Machine-learning estimates, not calculations

Q: What does ML-r2SCAN+rVV10 give for Cmcm CrB(111) on Pm-3m SrMg(100)?
A: The interfacial work of separation is 2.31 J m⁻².

Task: estimate the ML-r2SCAN+rVV10 result for Zr5Te4(110) on top of iridium oxide (110).
Answer: interfacial work of separation 2.56 J m⁻²